Learned estimates of DFT results for materials that may not exist (not calculations).

ML-r²SCAN gives barringerite (Fe$_2$P) a mean linear CTE at 300 K of 12.7 10⁻⁶/K. ML-r²SCAN+rVV10 gives trigonal Mg$_4$CdTe$_5$ (P3m1) a directionally averaged lattice thermal conductivity κ$_l$ at 300 K for a monoisotopic composition (Peierls–Boltzmann equation, r2SCAN) of 5.9 W m⁻¹ K⁻¹. ML-r²SCAN predicts that tetragonal ZrPt$_5$In (P4/mmm) has a bare plasma frequency ω$_{pl}$ of 4.11 eV. ML-r²SCAN with hybrid band edges gives a-Mg$_2$Y$_2$O$_5$ deposited on InP (remark: a learned potential made the glass; this method failed a lab check) a conduction-band offset ΔE$_c$ (Mg$_2$Y$_2$O$_5$ relative to InP) of 2.29 eV. an ML model of a dielectric-dependent hybrid with spin–orbit coupling predicts that β-AlGaO3/β-AlIn0.5Ga0.5O3 on β-Ga2O3(010) (remark: this method failed a lab check) has a conduction band offset of β-AlIn$_{0.5}$Ga$_{0.5}$O$_3$ with respect to β-AlGaO$_3$ of -1.06 eV. ML-r²SCAN gives the (In_Ti + Ti_In) defect complex in orthorhombic Ti$_5$In$_2$O$_2$ (Imma) (charge: 0) a swap energy ΔE$_{swap}$ for two nearby atoms of 2.11 eV. ML-r²SCAN+rVV10 gives a dilute Co solute in Ru (R-3m) an E$_{sol}$ relative to the pure solute element of 0.61 eV. ML-r²SCAN and r²SCAN+rVV10 gives Ba2AlAsSe5 (Pnma) a static dielectric constant κ of 11.7. ML-r²SCAN with HSE06 band edges gives Ca on the Cs site in triclinic Cs$_2$H$_2$As$_2$O$_7$ (P$\bar{1}$) (in the growth regime where the defect forms most readily) (remark: further charges may be stable) a defect formation energy at mid-gap of 1.13 eV. ML-PBEsol gives monoclinic Li$_5$Cu$_7$ (C2/m) a predicted electronic band gap of 0.00 eV. ML-r²SCAN+rVV10 with HSE06 band edges predicts that Sb(0001) on TiO2(101) (anatase structure) has an n-type SBH of 0.30 eV. ML-r²SCAN gives monoclinic Sr$_2$Fe$_2$As$_3$P (Pm) a bare plasma frequency ω$_{pl}$ of 1.67 eV. ML-HSE06 with spin–orbit coupling predicts that In0.1875Al0.75Ga0.0625P/Hg0.25Mg0.75S on InSb(110) (remark: this method failed a lab check) has a conduction band offset of Hg$_{0.25}$Mg$_{0.75}$S with respect to In$_{0.1875}$Al$_{0.75}$Ga$_{0.0625}$P of 0.03 eV. ML-r²SCAN gives tetragonal YTa$_2$Ti$_2$Mn$_2$NbCu$_8$ (P4mm) a K$_0$ of 137 GPa. ML-r²SCAN gives iridium in molybdenum at 850 K a free energy change per solute atom on segregation from the bulk to grain boundaries of -1.24 eV. ML-r²SCAN gives dilute-limit Ge incorporation in cubic Sn (Fd$\bar{3}$m) an E$_{sol}$ relative to the pure solute element of 0.32 eV. ML-r²SCAN predicts that monoclinic VNiRuRh (Cm) has a K$_0$ of 267 GPa. ML-r²SCAN gives a (010)-oriented double perovskite Sm$_2$NiMnO$_6$ surface (from the bulk band edges) (remark: 4f levels left out) an ionization energy of 6.13 eV. ML-r²SCAN+rVV10 predicts that I41/amd Mo2N(001) on F-43m ScPtSb(110) (remark: this method failed a lab check) has a work of separation of 2.34 J m⁻². ML-HSE06 gives Pt on Au's site in AuPS4 (P-1) (remark: further charges may be stable) an ε(+/0) − E$_v$ of 0.37 eV. ML-r²SCAN gives non-crystalline Al$_{0.87}$Ba$_{0.13}$O$_{0.506}$N$_{0.619}$ (remark: a learned potential made the glass) a static dielectric constant of 10.5. ML-HSE06 with spin–orbit coupling predicts that In$_{0.625}$Ga$_{0.375}$As$_{0.875}$P$_{0.125}$/Zn$_{0.6875}$Hg$_{0.3125}$Se (substrate: InP(001)) (remark: this method failed a lab check) has a valence band offset of In$_{0.625}$Ga$_{0.375}$As$_{0.875}$P$_{0.125}$ with respect to Hg$_{0.3125}$Zn$_{0.6875}$Se of 0.48 eV. ML-r²SCAN+rVV10 predicts that a Fe (110) contact to single-layer ZrNCl has a W$_{ad}$ (unrelaxed) of 0.44 J m⁻². ML-r²SCAN gives hexagonal Sm$_2$Zn$_6$Ge$_3$ (P$\bar{6}$2m) a ΔE$_f$ of -0.47 eV/atom.